Rough figures, taken from calculations and perturbed at random

{"formula": "zinc-blende InP", "case": "nearest-neighbour pair of one Cd atom in place of a host In atom and Cd substituting for In", "xc": "approximate HSE06", "remark": "the host may rearrange around Cd_In–Cd_In(+1)", "complex binding energy for total charge +1 [eV]": 0.05}
{"formula": "alpha-Al2O3", "sg": "R-3c", "case": "first-neighbour pair formed by the N-on-O substitution and substitutional C on the Al site", "xc": "approximate HSE06", "transition level above valence band (0/-2) [eV]": 5.42}
{"formula": "hexagonal La2O3", "sg": "P-3m1", "case": "Al_La-O_i pair", "xc": "approximate HSE06", "binding energy (positive if they attract) (Al_La(0) + O_i(-2) → Al_La–O_i(-2)) [eV]": 0.36}
{"formula": "monoclinic HfO2", "case": "Hf vacancy beside Si at a Hf site", "xc": "approximate HSE06", "remark": "the host may rearrange around Si_Hf–v_Hf(0); Si_Hf–v_Hf can rearrange into a lower defect; the host may rearrange around v_Hf(0)", "charge-neutral pair binding energy [eV]": 0.86}
{"formula": "hexagonal GaN", "case": "nearest-neighbor pair of a vacant gallium site and oxygen replacing a nitrogen atom", "xc": "approximate HSE06", "energy lowering upon pairing, O_N(+1) + v_Ga(-2) → O_N–v_Ga(-1) [eV]": 2.5}
{"formula": "HfZrO4", "sg": "Pc", "case": "Mg_Hf substitutional defect with Ti occupying one Hf site as its nearest neighbour, an ordered alloy", "xc": "approximate HSE06", "-2/-3 ionization level above the VBM [eV]": 4.16}
{"formula": "tetragonal SrTiO3", "case": "+4 state of Hf_int", "xc": "approximate HSE06", "migration barrier (in all three dimensions) [eV]": 2.69}
{"formula": "InGaAs2", "case": "C interstitial, q = 0, ordered zinc-blende, unpaired electrons: 2", "xc": "approximate r2SCAN", "remark": "The search reached its limit of time before it had tried every likely hop, so a lower path is likelier than usual; In r2SCAN, with 0 unpaired electrons, a form that isn't compact lies up to 0.2 eV below the one that the barrier counts from; In r2SCAN, at the highest saddle, a mostly filled level lies 0.22 eV above the host's conduction edge, so with that method's gap the defect may not hold this charge there; In HSE06 the form with 0 unpaired electrons is 0.08 eV lower, and its own barrier is 0.68 eV", "migration barrier (within the (0 0 1) plane) [eV]": 0.46}
{"formula": "SnO", "case": "S atom at an interstitial site in charge state 0, tetragonal", "xc": "approximate r2SCAN", "migration enthalpy (within the (0 0 1) plane) [eV]": 0.98}
{"formula": "Cu2O", "sg": "Pn-3m", "case": "extra H atom between lattice sites as a nearest neighbour of Mg substituting for Cu", "xc": "approximate HSE06", "remark": "the host may rearrange around Mg_Cu–H_i(0)", "charge-neutral pair binding energy [eV]": 2.27}
{"formula": "hafnon, HfSiO4", "case": "1NN complex of substitutional Si on the Hf site with a single Ti atom replacing Hf", "xc": "approximate HSE06", "remark": "Si_Hf–Ti_Hf(-4) may not be converged", "ε(-3/-4) above the valence band maximum [eV]": 7.17}
{"formula": "2H-AlN", "case": "Ga on Al's site next to interstitial H", "xc": "approximate HSE06", "Fermi-level-dependent binding energy at mid-gap [eV]": -0.05}
{"formula": "bixbyite Sc2O3", "case": "complex of F at an O site and a V_Sc vacancy", "xc": "approximate HSE06", "remark": "the host may rearrange around F_O–v_Sc(+1)", "fixed-charge binding energy (q = +1) [eV]": 0.86}
{"formula": "3C-SiC", "case": "mobile interstitial Au in charge state +1", "xc": "approximate r2SCAN", "hopping barrier for long-range diffusion (in all three dimensions) [eV]": 2.08}
{"formula": "LaAlO3", "sg": "R-3c", "case": "+3 state of the Ga interstitial, rhombohedral", "xc": "approximate r2SCAN", "long-range migration barrier (along [1 2 -1]) [eV]": 0.42}
{"formula": "hexagonal GeO2", "case": "P_Ge-H_i pair", "xc": "approximate HSE06", "binding energy (Fermi level at the host's own trapped hole's level) [eV]": -0.46}